1. cubic LaN(100)/orthorhombic PbZrO3(001): ML-r²SCAN+rVV10 with HSE06 band edges valence offset (film less substrate) 1.3 eV
2. Ba2Se3 (I41md), neutral Se vacancy, Se-rich: ML-r²SCAN+rVV10 formation energy 0.7 eV
3. amorphous Sn27.8Zn4.2Hf2.8O65.3: ML-r²SCAN+rVV10 (remark: a learned potential made the glass) Young's modulus 128 GPa
4. PrNiGe3 (I4mm, no. 107): ML-r2SCAN phonon-limited resistivity at 300 K 21 μΩ cm